Estimated by a model fitted to DFT

Q: What does ML-r²SCAN+rVV10 give for the Pt2Ge3(201)/ZrC(100) interface?
A: The interface separation energy is 2.22 J/m².

Task: estimate the ML-r²SCAN+rVV10 result for the cubic ZnS(110)/YAlO3(100) interface.
Answer: interface separation energy 1.44 J/m²

Task: estimate the ML-r²SCAN+rVV10 result for P41212 SiO2(101) on P42/mnm MnF2(100).
Answer: interface separation energy 1.83 J/m²

Q: What does ML-r²SCAN+rVV10 give for the AlB2-type YSi2(10-10)/trigonal La2O3(0001) interface (remark: this method failed a lab check: work of separation)?
A: The interface separation energy is 0.92 J/m².

Task: estimate the ML-r²SCAN+rVV10 result for the FeAl3Si2(110)/SrMg2Sb2(0001) interface (remark: this method failed a lab check: work of separation).
Answer: interface separation energy 1.22 J/m²

Q: What does ML-r²SCAN+rVV10 give for the HoMg(110)/HfS2(0001) interface (remark: this method failed a lab check: work of separation)?
A: The interface separation energy is 1.64 J/m².

Task: estimate the ML-r²SCAN+rVV10 result for the V3B4(110)/La2O2Te(103) interface (remark: this method failed a lab check: work of separation).
Answer: interface separation energy 1.36 J/m²

Q: What does ML-r²SCAN+rVV10 give for Pm-3m ThRh3(100) on C2/m CuAl(001)?
A: The interface separation energy is 5.74 J/m².

Task: estimate the ML-r²SCAN+rVV10 result for the Rh(110)/LaCuOS(001) interface (remark: this method failed a lab check: work of separation).
Answer: interface separation energy 2.68 J/m²

Q: What does ML-r²SCAN+rVV10 give for the Rh(100)/GaP(100) interface (remark: this method failed a lab check: work of separation)?
A: The interface separation energy is 4.22 J/m².

Task: estimate the ML-r²SCAN+rVV10 result for the Ni3Sn4(001)/InTe(100) interface.
Answer: interface separation energy 1.03 J/m²

Q: What does ML-r²SCAN+rVV10 give for the LaZn(110)/CuGaS2(110) interface (remark: this method failed a lab check: work of separation)?
A: The interface separation energy is 1.9 J/m².